| compound | space group | case | method | remark | result |
|---|---|---|---|---|---|
| Al3Ga4AgBa2 | P-4m2, tetragonal | - | ML-GGA-PBEsol | - | bulk modulus 55 GPa |
| a-SiAlYOx (Si:Al:Y = 70:21:9) | - | - | ML-r²SCAN | a learned potential made the glass | formation energy -3.0 eV/atom |
| PdNa2Cl6 | Fm-3m, cubic | (111) surface plane, from the bulk band edges | ML-HSE | - | ionization potential 8.2 eV |
| In0.75Al0.25As/GaAs0.0625Sb0.9375 on GaSb(001) | - | - | ML-HSE06 + SOC | this method failed a lab check | electron barrier from the first layer into the second 0.5 eV |
| tetragonal perovskite MnKF3 | I4/mcm, tetragonal | - | ML-r²SCAN+U | - | hole mass 13 m_e |
| La5Te7 | C2/m, monoclinic | (001) surface plane | an ML model of the study of adsorption in HSE06+D4 (starting from r²SCAN's structures) | - | adsorption energy of CO by HSE06+D4 -0.8 eV |
| a-P0.7La0.3O2.2 on a ML molybdenum ditelluride substrate | - | - | ML-r²SCAN with hybrid band edges | a learned potential made the glass; this method failed a lab check | electron barrier 2.8 eV |
| UCuB2O7 | Pbcm, orthorhombic | - | ML-r²SCAN | without LO-TO splitting | top optical phonon 1445 cm⁻¹ |
| AgMg(110) on Nb2O5(111) (B-type pentoxide structure) | - | - | ML-r²SCAN+rVV10 | this method failed a lab check | work of separation 1.2 J/m² |
| Zn8Rh3Li5 | Pm-3m, cubic | - | ML-r²SCAN | - | bulk modulus 92 GPa |
| Er(OH)Se | Pnma | interstitial O | ML-HSE | further charges may be stable; 4f levels left out | transition level above valence band (+1/0) 0.4 eV |
| PdMnLa2 | P4/mmm, tetragonal | pair of Mn_La and La_Mn antisite defects, charge: 0 | ML-r²SCAN | - | energy to exchange two nearby atoms 1.6 eV |
| Al3Ni12Si4 | P1, triclinic | - | ML-r²SCAN | - | bulk modulus 200 GPa |
| SnAl2ZnN4 | I-42m, tetragonal | - | ML-r²SCAN | - | electronic permittivity 5.3 |
| PrCa7B16 | Pm, monoclinic | (120) surface plane | ML-RPBE | - | adsorption energy of OH by RPBE -2.2 eV |
| Ca7LiB3N8 | P1, triclinic | - | ML-r²SCAN | - | mean electron mass 0.5 electron masses |
| Fe23Y6 | Fm-3m, cubic | pair of Y_Fe and Fe_Y antisite defects, charge: 0 | ML-r²SCAN | - | energy to exchange two nearby atoms 2.0 eV |
| amorphous Sn72Ge15Zn10Al3 oxide | - | - | ML-r²SCAN+rVV10 | a learned potential made the glass | density 6.1 g/cm³ |
| P-3m1 Rb2PtC2(10-10) on P4mm PbTiO3(100) | - | - | ML-r²SCAN+rVV10 | this method failed a lab check | work of separation 0.7 J/m² |
| YSi on AlN(0001) | - | - | ML-r²SCAN with HSE06 band edges | this method failed a lab check | electron barrier 2.0 eV |
| aluminum antimonide (110) with an YGe(111) overlayer | - | - | ML-r²SCAN+rVV10 | this method failed a lab check | work of separation 1.2 J/m² |
| LaGaO3/SrGeO3 on NaTa0.75Nb0.25O3(001) | - | - | an ML model of a dielectric-dependent hybrid + SOC | this method failed a lab check | hole barrier from the first layer into the second -0.1 eV |
| Ag2Th3 | P4/mbm, tetragonal | - | ML-r²SCAN | - | plasma frequency 3.3 eV |
| Sb6BePt12 | R-3 | - | ML-r²SCAN | - | estimated band gap 0.0 eV |